All results below come from a machine-learned surrogate that estimates what the named method would give; none is a calculation or measurement. Some random noise has been added.

ML-predicted r2SCAN puts the work of separation (relaxed, with the impurity staying on whichever surface gives the lower energy) for a film of Sr(111) on N-ended ε-Fe2N-type Ta2N(-12-11) with Si at a dose of 2.0e14 cm^-2 at the interface (remark: not checked against measurements) at about 1.82 J/m2.
For the vanadium interstitial at the buried interface of Cr (bcc)-covered Ge(001) (remark: an idealized interface), we find the ML-predicted r2SCAN dopant segregation energy (positive if the dopant prefers the semiconductor interior to every interface site) to be -4.2 eV.
The predicted binding energy of the added interstitial for silicon containing a single Cr interstitial attached to the dopant-decorated vacancy Zn2V (remark: all defects neutral), using ML-predicted HSE06, is 2.48 eV.
What does ML-predicted r2SCAN give for the interface segregation energy (referenced to the dopant inside the semiconductor, negative if the best interface site attracts it) of a single Sn atom replacing Ge at the boundary between Ge(001) and a film of amorphous Lu2O3 (remark: an idealized interface; a learned potential made the glass)? about -0.45 eV.
The dopant segregation energy for an interstitial Cu atom at an interface site in the V4As3/Si(111) stack (remark: an idealized interface), according to ML-predicted r2SCAN, is -0.5 eV.
ML-predicted HSE06 pair binding energy (energy of the isolated neutral defects minus that of the neutral pair) for Si on the Mo sublattice next to the F_S substitutional defect in bulk 2H-MoS2: 2.2 eV.
Modelling interstitial Zr and a single Si atom replacing O on neighbouring sites in rutile SnO2 with ML-predicted HSE06, one finds that the binding energy (drop in energy from two distant neutral defects to one neutral pair) is -0.5 eV.
Evaluating the best-site segregation energy for B on a host lattice site at the LaPd3/SiGe(001) interface (remark: an idealized interface) with ML-predicted r2SCAN gives -0.6 eV.
In this work, the association energy (energy released on pairing, with all species neutral) for the first-neighbour pair formed by Y substituting for Ga and Al at a site normally held by Ga in GaAs (F-43m) at the ML-predicted HSE06 level is 0.1 eV.
With the ML-predicted HSE06 functional, the complex binding energy (sum of the two neutral formation energies minus that of the neutral pair) for substitutional Cr on the Al site with an interstitial Ti atom as its nearest neighbour in AlN works out to about 2.25 eV.
Checked the ML-predicted HSE06 binding energy (cost of moving the two defects far apart, all species neutral) for Y occupying one Ge site and Ta on the Si sublattice in adjacent positions in the SiGe lattice and got about 3.4 eV.
In the ML-predicted r2SCAN+rVV10 description of an interface holding 1.00 ML of Mg between Ca(111) and ScB2(10-11) (aluminium diboride structure) (remark: this method has passed no lab check, and failed one on pairs that react), the work of adhesion (energy per area to part the interface into relaxed surfaces, leaving the impurity where the energy is lower) is about 1.0 J/m².
For a defect pair in cubic BN with one vanadium atom in place of a host B atom next to Sr occupying one B site (remark: all defects neutral), we find the ML-predicted HSE06 defect-defect binding energy to be 4.07 eV.
Here the pairwise binding energy for one Ti atom in an interstitial position and Mg substituting for Ge side by side in Ge (remark: all defects neutral) is given by ML-predicted HSE06 as 2.0 eV.
